compound & space group & theory & stiffness coefficient c$_{33}$ [GPa] \\
\hline
Al2SbP & P-4m2 & ML-r²SCAN+rVV10 & 108 \\